compound & functional & free energy of segregation to grain boundaries [eV] \\
\hline
N in Mo at 800 K & ML-r2SCAN meta-GGA & -2.10 \\
aluminum containing dissolved arsenic at 550 kelvin & ML-r2SCAN meta-GGA & -0.49 \\
copper containing dissolved thallium at 750 kelvin & ML-r2SCAN meta-GGA & -0.73 \\
palladium containing dissolved zinc at 700 kelvin & ML-r2SCAN meta-GGA & -0.11 \\
platinum containing dissolved nitrogen at 600 kelvin & ML-r2SCAN meta-GGA & -0.37 \\
nickel containing dissolved zirconium at 500 kelvin & ML-r2SCAN meta-GGA & -1.15 \\
gold containing dissolved antimony at 550 kelvin & ML-r2SCAN meta-GGA & -0.36 \\
Tc in Ir at 500 K & ML-r2SCAN meta-GGA & -0.07 \\
Bi in Cu at 450 K & ML-r2SCAN meta-GGA & -1.05 \\
H in Ag at 600 K & ML-r2SCAN meta-GGA & 0.00 \\
silver containing dissolved antimony at 750 kelvin & ML-r2SCAN meta-GGA & -0.15 \\
aluminum containing dissolved lanthanum at 800 kelvin & ML-r2SCAN meta-GGA & -1.79 \\
nickel containing dissolved lanthanum at 750 kelvin & ML-r2SCAN meta-GGA & -2.19 \\
iridium containing dissolved molybdenum at 500 kelvin & ML-r2SCAN meta-GGA & -0.16 \\
cobalt containing dissolved yttrium at 750 kelvin & ML-r2SCAN meta-GGA & -1.49 \\
Zr in Au at 600 K & ML-r2SCAN meta-GGA & -0.20 \\